At the ML-r²SCAN level, TmMg7Pd8Sn8 (No. 216) shows a heat of formation of -0.63 eV atom⁻¹.